Surrogate-model predictions

## wurtzite GaN (P63mc), C on N's site next to W on Ga's site
ML-HSE results
association energy for EF at midgap (positive if bound): 1.99 eV

## cubic yttrium oxide, substitutional Al impurity at the Y site neighboring a substitutional Li impurity at the Y site (AlY–LiY)
estimated HSE results
association energy for (Al_Y-Li_Y)⁰ formed from Al_Y⁰ + Li_Y⁰ (positive if bound): 1.22 eV

## β-silicon nitride, substitutional C impurity at the Si site neighboring a substitutional C impurity at the Si site (CSi–CSi)
ML-HSE results
association energy for (C_Si-C_Si)⁺² formed from C_Si⁺¹ + C_Si⁺¹ (positive if bound): 0.97 eV

## diamond-cubic germanium (Fd-3m), As substitutional neighboring a Te substitutional (AsGe–TeGe)
ML-HSE results
association energy for (As_Ge-Te_Ge)⁺² formed from As_Ge⁺¹ + Te_Ge⁺² + e⁻ (positive if bound): -0.25 eV

## HZO (Pc), substitutional Be impurity at the Hf site neighboring an O-on-Hf antisite defect (BeHf–OHf), an ordered alloy
ML-estimated HSE results
association energy for EF at the CBM (positive if bound): -0.63 eV

## beta-gallium oxide, substitutional Si impurity at the Ga site neighboring a Na interstitial (Si_Ga–Na_i)
ML-HSE results
association energy for (Si_Ga-Na_i)⁺² formed from Si_Ga⁺¹ + Na_i⁺¹ (positive if bound): -0.39 eV

## alpha-quartz silica, substitutional Mg impurity at the Si site neighboring a substitutional Na impurity at the Si site (MgSi–NaSi)
surrogate HSE results
association energy for (Mg_Si-Na_Si)⁻³ formed from Mg_Si⁻² + Na_Si⁻¹ (positive if bound): 0.49 eV

## wurtzite AlN (P63mc), Cl on N's site next to In on Al's site
surrogate HSE results
association energy for neutral pair from neutral constituents (positive if bound): 0.6 eV

## zinc-blende GaAs (F-43m), Mg on Ga's site next to interstitial C
surrogate HSE results
association energy for EF at the VBM (positive if bound): 1.1 eV

## wurtzite zinc oxide, substitutional Cl impurity at the O site neighboring a Li interstitial (Cl_O–Li_i)
ML-HSE results
association energy for EF at the VBM (positive if bound): -0.43 eV

## bixbyite In2O3 (Ia-3), Ca on In's site next to Cl on O's site
ML-HSE results
association energy for (Ca_In-Cl_O)⁺¹ formed from Ca_In⁰ + Cl_O⁺¹ (positive if bound): 0.32 eV

## cubic scandium oxide (Ia-3), substitutional C impurity at the O site neighboring a substitutional Si impurity at the O site (CO–SiO)
ML-predicted HSE results
association energy for (C_O-Si_O)⁻⁴ formed from C_O⁻² + Si_O⁻² (positive if bound): -0.63 eV

## zircon-type hafnium silicate, substitutional Ga impurity at the Si site neighboring a substitutional P impurity at the Hf site (GaSi–PHf)
ML-HSE results
association energy for (Ga_Si-P_Hf)⁺¹ formed from Ga_Si⁰ + P_Hf⁺¹ (positive if bound): 0.81 eV

## cuprite cuprous oxide, substitutional S impurity at the O site neighboring a substitutional Sc impurity at the Cu site (SO–ScCu)
ML-predicted HSE results
association energy for neutral pair from neutral constituents (positive if bound): 0.02 eV

## cassiterite (tin dioxide), substitutional Ag impurity at the Sn site neighboring a substitutional Ta impurity at the Sn site (AgSn–TaSn)
ML-HSE results
association energy for EF at the CBM (positive if bound): 1.76 eV

## 3C-gallium phosphide, substitutional Fe impurity at the Ga site neighboring a substitutional Se impurity at the P site (FeGa–SeP)
ML-HSE results
association energy for neutral pair from neutral constituents (positive if bound): 2.11 eV